Estimates for ideal, clean interfaces

compound	functional	remark	work of separation [J/m²]
Sr2Ru3O10(100)/Nb2GaC(0001)	ML-predicted r2SCAN+rVV10	-	5.16
MgO2H2(0001)/CaSc2O4(100)	ML-predicted r2SCAN+rVV10	-	0.86
VH2(111)/MgCu2(100)	ML-predicted r2SCAN+rVV10	-	2.05
Fm-3m DyH2(111) on Fd-3m ZrMo2(100)	ML-predicted r2SCAN+rVV10	-	2.6
WO2(111)/Pt(111) interface	ML-predicted r2SCAN+rVV10	this method has passed no lab check, and failed one on pairs that react	2.26
fcc Co(110)/Ni2Si(100)	ML-predicted r2SCAN+rVV10	-	4.52
I41/amd LuVO4(100) on I41/amd LuPO4(100)	ML-predicted r2SCAN+rVV10	-	1.82
Fm-3m Ni(111) on P-62m CaAgAs(10-10)	ML-predicted r2SCAN+rVV10	this method failed a lab check: work of separation	2.61
Si(111)/Ca4Bi2O(001)	ML-predicted r2SCAN+rVV10	-	1.2
FeNi3(111)/SiO2(101) [I-42d]	ML-predicted r2SCAN+rVV10	this method failed a lab check: work of separation	2.15
P63/mmc Hf(0001) on C2/m TaAs2(20-1)	ML-predicted r2SCAN+rVV10	-	4.04
Pbcn Mo2C(010) on Cmcm NbB(010)	ML-predicted r2SCAN+rVV10	-	4.9